crystal; symmetry; case; functional; remark; result
Y6SbAsO6; C2/m; O vacancy; ML-HSE06; further charges may be stable; transition level above valence band (0/-1) 0.8 eV
BBaInO6Pb; P-1, No. 2; -; ML-HSE06; -; predicted band gap 2.7 eV
a-B2Te2Se; -; -; ML-r²SCAN+rVV10; a learned potential made the glass; density 4.6 g/cm³
AlCu3GeS5; P21, No. 4; Al vacancy, under the most favorable growth conditions for the defect; ML-r²SCAN+rVV10 with HSE06 band edges; further charges may be stable; formation energy with Fermi level in mid gap 1.7 eV
amorphous Te13Ge13S74; -; -; ML-r²SCAN with HSE06's shift; "a learned potential made the glass; this method failed a lab check"; predicted Tauc gap 1.7 eV
a-SiAlON (28.4 at.% Si, 10.5 at.% Al, 37.8 at.% O and 23.2 at.% N); -; -; ML-HSE06; a learned potential made the glass; predicted gap with tail states 4.6 eV
C2H4NaO6P; P2/c, No. 13; -; ML-r²SCAN; without LO-TO splitting; highest zone-center phonon frequency 3388 cm-1
ordered TiGa0.2Al0.8(105) slab; P4/mmm, No. 123; -; ML-r²SCAN; -; surface energy 1.8 J/m2
Zn(0001)/C-terminated W2C(110) interface; -; -; ML-r²SCAN+rVV10; this method failed a lab check; work of separation 1.8 J/m²
Sc6Ti6Ta4P15; Im-3m; -; ML-r²SCAN; -; shear modulus 86 GPa
NaTi3; P63/mmc, No. 194; -; ML-r²SCAN; -; formation energy 0.3 eV/atom
RbPbIO6; P6322; O migration by the vacancy mechanism, charge: -2, path: the easiest; ML-HSE06 on a learned potential's paths; -; migration barrier 1.0 eV
Ca14Cd3Se15SrTe3; P-1, No. 2; -; ML-r²SCAN; -; electronic permittivity by r2SCAN 5.5
Ra2Se3Sr; P-3m1, No. 164; S-on-Se substitution; ML-r²SCAN+rVV10 with HSE06 band edges; further charges may be stable; transition level above valence band (+1/0) 0.1 eV
single-layer PtTe2/Co(0001) interface; -; -; ML-r²SCAN+rVV10; -; unrelaxed work of separation 1.5 J/m²
In; I4/mmm; dilute Mn solute; ML-r²SCAN; -; heat of solution from its element 0.4 eV
N4Sn3; P31c, No. 159; -; ML-r²SCAN; -; mean lattice thermal conductivity with one isotope of each element at 300 K by the Boltzmann equation in r2SCAN 28 W/(m K)
amorphous aluminum hafnium phosphorus silicon oxide (Hf/(Al+Hf+P+Si) = 0.29, P/(Al+Hf+P+Si) = 0.26, Si/(Al+Hf+P+Si) = 0.13); -; -; ML-r²SCAN; a learned potential made the glass; static dielectric constant 8
Fe3Si gate on a-HfSiO4; -; -; ML-r²SCAN; a learned potential made the glass; unrelaxed work of separation 1.0 J/m²
LaSi/AlN(000-1) Schottky junction; -; -; ML-r²SCAN with HSE06 band edges; this method failed a lab check; electron barrier 2.7 eV
SrCaP4N8; P1; -; ML-HSE06; -; formation energy -0.9 eV/atom
Al3AuHf3Zn2; P-62m, No. 189; -; ML-r²SCAN; -; predicted band gap 0.0 eV
AuGe3; Pm-3n, No. 223; -; ML-r²SCAN; -; mean linear thermal expansion at 300 K 13 ppm/K
SrF2(110) on a MgSe(100) substrate, lattice match 2; -; -; ML-r²SCAN+rVV10 with HSE06 band edges; -; valence offset (film less substrate) -5.5 eV